Estimates, from a fitted model

compound | ML-estimated polycrystalline bulk modulus [GPa]
Ni0.7Co0.3 is 189
YbP₂Ir₂ (space group I4/mmm, no. 139) is 177
Ca₃BiO₄ is 89
MnPIr is 186
dysprosium trihydride is 89
Tl2S3 is 23.9
H₄RuN₂O is 30.0
Mo5GeS2 is 190
PrB12Ru4 is 239
MnTeSe₃ is 34.4
ZrC₀.₉₆O₀.₀₄ is 225
HfSmO₃ is 168
Li₄Mg₃F₁₀ is 78
LiNdF₄ is 78
RhAu₂In is 162
niobium dinitride is 337
MgH₇C₂NCl₂O₂ is 18.8
CaPb(CO₃)₂ is 72
Fe₀.₇Os₀.₃ is 246
GaMnF₆ is 26.8
Li₄Ca₃C₂N₆ is 60
Ca₀.₀₅La₀.₉₅ is 26.7
Si₀.₀₆C₀.₉₄O₂ is 11.5
GdInO₄ is 174